| Crystal | Space group | Case | Method | Surface energy per unit area [J m-2] |
|---|---|---|---|---|
| Cs2RbK6P3 | Pmmn | (001) surface plane | ML-r2SCAN meta-GGA | 0.2 |
| potassium tetrachromate | P21/c | (11-1) surface plane | ML-r2SCAN meta-GGA | 0.1 |
| CaYbInSe4 | Pnma | (103) surface | ML-r2SCAN+rVV10 | 0.6 |
| HfLa2C2 | C2/m | (010) surface plane | ML-r2SCAN meta-GGA | 1.0 |
| N3Zn | P4/nmm | (105) surface | ML-r2SCAN meta-GGA | 0.2 |
| Mn2Nb7Fe6Au | P4/nmm | (001) surface | ML-r2SCAN meta-GGA | 1.4 |
| Y2Ag12Si7 | P-3 | (21-31) surface plane | ML-r2SCAN meta-GGA | 1.0 |
| LaSr4Pt | Pmma | (101) surface | ML-r2SCAN meta-GGA | 0.4 |
| Pr2Co2Pd4B | P4/mmm | (111) surface | ML-r2SCAN meta-GGA | 1.5 |
| GaGe2Bi | R3m | (11-20) surface plane | ML-r2SCAN+rVV10 | 0.7 |
| PtCrO3 | R3c | (10-11) surface plane | ML-r2SCAN meta-GGA | 1.7 |
| SrCdPb | P-62m | (10-11) surface | ML-r2SCAN meta-GGA | 0.7 |
| La4TaNb5Ir4 | Ama2 | (110) surface | ML-r2SCAN meta-GGA | 1.6 |
| ScGaMoO6 | P42nm | (110) surface plane | ML-r2SCAN meta-GGA | 0.7 |
| PdSbO4 | Pnc2 | (110) surface plane | ML-DFT (PBEsol) | 1.0 |
| Ta12Ti3Al4Co6Ge24 | I-4m2 | (114) surface plane | ML-r2SCAN meta-GGA | 1.7 |